These calculated values have been blurred a little, so none is exact

| Compound | Space group | Case | Method | Remark | Result |
|---|---|---|---|---|---|
| zinc-blende ZnS | - | Ag-on-Zn substitution adjacent to a Na-on-Zn substitution | approximate hybrid DFT (HSE06) | - | (-/2-) CTL below the CBM 1.88 eV |
| HfO₂ | Pca2₁, no. 29 | N-on-O substitution adjacent to the O vacancy | approximate hybrid DFT (HSE06) | a level of N_O–v_O may be missing | E_bind for N_O• + V_O•• -> (N_O–V_O)••• (positive means attraction) 1.09 eV |
| monoclinic ZrO₂ | - | Ca-on-Zr substitution adjacent to a Si-on-Zr substitution | approximate hybrid DFT (HSE06) | some electrons of Ca_Zr–Si_Zr(-3) may be the host's own | E_bind for Ca_Zr′′ + Si_Zr′ -> (Ca_Zr–Si_Zr)′′′ (positive means attraction) 0.35 eV |
| alpha-Al2O3 | R-3c | F on O's site next to Y on Al's site | approximate hybrid DFT (HSE06) | some electrons of F_O–Y_Al(-2) may be the host's own | E_bind for F_O′ + Y_Al× + e⁻ -> (F_O–Y_Al)′′ (positive means attraction) 1.99 eV |